Estimates, from a fitted model

For each compound: ML-estimated lattice parameter a [ångströms]; ML-estimated Debye temperature [kelvins]; ML-estimated isotropic shear modulus [GPa]
CeNiP (P6_3/mmc): 4.067, 321, 51
SmBaPO (P4/nmm): 4.462, 268, 35.1
BaEu6Si3B6H2S26 (P6mm): 10.59, 278, 22.4
Ni2Mn1.8Sn0.2 (Pm-3m): 4.222, 389, 62
Cr0.04Ir0.96O2 (P4_2/mnm): 4.556, 437, 97
Mg0.9Ca0.1O (Fm-3m): 4.624, 862, 115
Fe4.54Ni2.46 (Fm-3m): 3.638, 370, 53
Na4Ti2Ge3O12 (R-3): 8.02, 484, 41.4
Ni6FeBi2 (P-62m): 6.090, 242, 43.8
GeCo6O8 (P63mc): 6.011, 488, 62
TaMoC2 (Fm-3m): 3.930, 618, 199
Ca2.83Ho1.17Bi3 (I-43d): 8.60, 192, 26.6
Te12CoSc7 (R-3): 9.46, 229, 26.4
CaGe2Pt2 (I4/mmm): 4.296, 198, 24.8
EuHgSeF (P4/nmm): 4.229, 180, 22.2
Ta6Cu3Ge4O23 (P-62m): 6.93, 412, 63
Na2NiS2F (Fm-3m): 5.009, 314, 21.6
Zr6.22Mn0.73Se0.082Te1.968 (P-62m): 8.11, 284, 57
Fe1.44Ni1.56P (I-4): 8.51, 403, 69
Sc0.87Ta0.13Co2 (Fd-3m): 7.22, 384, 62
Ca0.99Sr0.01F2 (Fm-3m): 5.520, 509, 42.7
Tm4IrZn (F-43m): 12.69, 209, 35.1
AgCaCl7Zn2 (Fd-3m): 10.43, 187, 9.1
YLiNi4 (F-43m): 6.48, 371, 54
ZnSb1.2Bi0.8Se4 (R-3m): 4.865, 181, 17.3
KMgCo3F9 (P-6c2): 6.93, 422, 34.1
Sr3LaRhO6 (R-3c): 9.31, 396, 58
Pr2HgPbS5 (I4/mcm): 7.89, 217, 27.3
NiGaAlS4 (I-4): 5.031, 301, 26.3
Eu2ErO2 (I4/mmm): 4.545, 256, 38.8
LaCd0.525Hg0.175Sb2 (P4/nmm): 6.43, 217, 28.7
antiperovskite La3SnC: 5.169, 247, 39.9